| crystal | symmetry | system | functional | remark | result |
|---|---|---|---|---|---|
| ordered K2Te0.5Se0.5 | P4/mmm, no. 123 | - | ML-r2SCAN+rVV10 | - | shear modulus 7.9 GPa |
| CdInSbSe | R3m | - | ML-HSE06 | - | predicted band gap 0.48 eV |
| Li3BaHoO4 | P-42m, no. 111 | - | ML-r²SCAN | - | mean electron mass 0.79 m_e |
| H-terminated diamond(001)/GdB6 interface | - | - | ML-r2SCAN with HSE06 band edges | this method failed a lab check; 4f levels left out | electron barrier 4.23 eV |
| NaMoSeS | P-1, no. 2 | Na-on-Mo antisite (Na_Mo), at the chemical potential limit most favorable to the defect | ML-r2SCAN+rVV10 with HSE06 band edges | further charges may be stable | formation energy with Fermi level in mid gap 2.20 eV |
| a-Se-Ge-Sb-Ga (17 at.% Ge, 14 at.% Sb and 6 at.% Ga, balance Se) | - | - | ML-r2SCAN+D3 | a learned potential made the glass | formation energy -0.25 eV/atom |
| Hf3HgB5 | P-3m1 | (0001) surface | ML-r²SCAN | - | work function 4.53 eV |
| amorphous S67La33 oxynitride with 15% N | - | - | ML-r²SCAN | a learned potential made the glass | predicted gap with tail states 3.40 eV |
| Fd-3m ZrW2(110) on R3m MoS2(0001) | - | - | ML-r2SCAN+rVV10 with HSE06 band edges | this method failed a lab check | electron barrier 0.59 eV |
| cubic HfN(100)/α-BiTaO4(010) | - | - | ML-r2SCAN+rVV10 with HSE06 band edges | this method failed a lab check | electron barrier 0.62 eV |
| monolayer Bi2Te3 on TiN(100) | - | - | ML-r2SCAN+rVV10 with HSE06 band edges | this method failed a lab check | electron barrier -0.89 eV |
| fcc Ag(111)/cubic GaSb(110) | - | - | ML-r2SCAN+rVV10 with HSE06 band edges | this method failed a lab check | electron barrier 0.51 eV |